Rough figures, taken from calculations and perturbed at random.

Evaluating the (0/−) CTL below the CBM for Ga on Al's site next to Ti on Al's site in alpha-Al2O3 (R-3c) with approximate HSE gives 2.3 eV.
The short answer is that the approximate HSE band offset shift (AlN − GaN) for iron sitting on aluminum or gallium sites where the AlN layer meets the underlying GaN(0001) (2.85×10¹⁴ atoms/cm²) is about -0.06 eV.
Result for P for Si in plane 4 (site 1, with 4 Si as neighbours) at a contact of amorphous Co0.50Si0.50 on Si, sample 2, approximate HSE06 + SOC level, electron SBH shift: about -1.05 eV.
The 2D migration barrier in the (0 0 1) plane that approximate HSE assigns to diffusion of interstitial Mo in hexagonal La₂O₃ (P3̄m1, charge state +6) is 1.5 eV.
System: Sb_As at the In₀.₅Al₀.₅As/In₀.₅Ga₀.₅As(001) interface (1.44×10¹⁴ atoms/cm²); functional: approximate HSE; band offset shift (In₀.₅Al₀.₅As − In₀.₅Ga₀.₅As): about 0.02 eV.
As for Cl_i at the Ge/Si(110) heterointerface (1.59×10¹⁴ atoms/cm²) (remark: another sort of site lies lower), the energy change on moving the impurity from bulk silicon to the interface with approximate HSE comes out at -0.13 eV.
According to approximate r²SCAN+rVV10 with HSE06 band edges, the conduction band step from WSeTe to BiClTe for 1L-BiClTe/1L-WSeTe equals -1.6 eV.
Approximate HSE puts the energy to transfer the dopant from the In₀.₅Ga₀.₅P interior to the interface for interstitial H at the In₀.₅Al₀.₅P/In₀.₅Ga₀.₅P(001) interface (1.55×10¹⁴ atoms/cm²) at about 0.02 eV.
Note that the approximate HSE E_bind for n-type limit, EF = Ec (isolated defects minus complex) for O on S's site next to O on S's site in 2H-MoS2 (P63/mmc) is -0.03 eV.
For the (+/0) CTL above the VBM for the complex formed by a La substitutional on Hf and a Ti substitutional on Hf in hafnium zirconium oxide HfZrO₄ (Pc, ordered arrangement of the alloy atoms) (remark: the host may rearrange around La_Hf–Ti_Hf(+1)), the approximate PBE0 value is about 1.4 eV.
For the energy change on moving the impurity from bulk germanium to the interface of substitutional Sb on Ge or Si sites at the Si₀.₅Ge₀.₅/Ge(001) interface (0.78×10¹⁴ atoms/cm²) (remark: the alloy is an ordered stand-in), approximate r²SCAN yields -0.06 eV.
With approximate r²SCAN, the band line-up shift (Si₀.₅Ge₀.₅ minus Si) for C replacing Ge or Si at the interface between Si₀.₅Ge₀.₅ and the Si(001) substrate (1.69×10¹⁴ atoms/cm²) (remark: the alloy is an ordered stand-in) is 0.00 eV.
The short answer is that the approximate r²SCAN+rVV10 with HSE06 band edges conduction band step from WS₂ to CF for 1L-CF/1L-WS₂ is -0.49 eV.
Density functional theory with approximate r²SCAN+rVV10 with HSE06 band edges puts the valence band step from AlN to Ba₄As₂O for I4/mmm Ba4As2O(001) on P63mc AlN(11-20) at 3.26 eV.
If you need the band offset shift (AlAs − GaAs) for O_As at the AlAs/GaAs(001) interface (1.56×10¹⁴ atoms/cm²) (remark: a nearly equal site gives another shift), approximate r²SCAN gives about 0.02 eV.
The table lists the approximate HSE 2D migration barrier in the (1 0 0) plane for diffusion of interstitial Li in monoclinic HfO₂ (P2₁/c, charge state +1) as about 1.2 eV.
If you need the metastable (3+/2+) CTL below the CBM for a C substitutional on N in aluminum nitride AlN, approximate HSE gives about 5.11 eV.
